Surrogate-model predictions

ML-estimated r2SCAN+rVV10 gives an YPO4(110) (I41/amd)/YVO4(110) (I41/amd) stack a separation work of 1.4 J/m².
ML-estimated r2SCAN+rVV10 predicts that an Ir2P(110) (Fm-3m)/CuInSe2(110) (I-42d) stack (remark: this method failed a lab check: work of separation) has a separation work of 1.81 J/m².
ML-estimated r2SCAN+rVV10 gives a Cr(100) (Im-3m)/Cs(110) (Im-3m) stack a separation work of 0.58 J/m².
ML-estimated r2SCAN+rVV10 predicts that a SrRuO3(010) (Pnma)/GdScO3(100) (Pnma) stack (remark: this method failed a lab check: work of separation) has a separation work of 1.95 J/m².
ML-estimated r2SCAN+rVV10 predicts that a ScPt3(100) (Pm-3m)/Ti2C(100) (Fd-3m) stack has a separation work of 4.2 J/m².
ML-estimated r2SCAN+rVV10 gives a Nb3Ge(111) (Pm-3n)/Si3N4(0001) (P63/m) stack (remark: this method failed a lab check: work of separation) a separation work of 3.52 J/m².
ML-estimated r2SCAN+rVV10 predicts that P42/mnm MgH2(110) on I-42d CdSnP2(101) has a separation work of 0.68 J/m².
ML-estimated r2SCAN+rVV10 predicts that P6/mmm BaAg5(0001) on P63/mmc Be(10-10) has a separation work of 2.26 J/m².
ML-estimated r2SCAN+rVV10 predicts that I4/mcm CoSn2(110) on P6/mmm NbB2(0001) has a separation work of 3.71 J/m².
ML-estimated r2SCAN+rVV10 gives a FeCo(110) (Pm-3m)/NiS(02-21) (R3m) stack a separation work of 2.8 J/m².
ML-estimated r2SCAN+rVV10 gives Pm-3m SrTiO3(110) on P213 ZrOS(110) a separation work of 1.65 J/m².
ML-estimated r2SCAN+rVV10 gives an Os(0001)/NbC(110) stack (remark: this method has passed no lab check, and failed one on pairs that react) an ideal work of separation (W_sep) of 5.02 J/m².
ML-estimated r2SCAN+rVV10 predicts that a Rh(111)/VC(001) stack (remark: this method has passed no lab check, and failed one on pairs that react) has an ideal work of separation (W_sep) of 3.5 J/m².
ML-estimated r2SCAN+rVV10 predicts that a Pb(111)/NbN(001) stack (remark: this method has passed no lab check, and failed one on pairs that react) has an ideal work of separation (W_sep) of 1.04 J/m².
ML-estimated r2SCAN+rVV10 gives a Ta4N5(100) (I4/m)/ZrSiSe(001) (P4/nmm) stack a separation work of 1.22 J/m².
ML-estimated r2SCAN+rVV10 predicts that a TiSi2(010) (Fddd)/SnWO4(010) (Pnna) stack (remark: this method failed a lab check: work of separation) has a separation work of 0.77 J/m².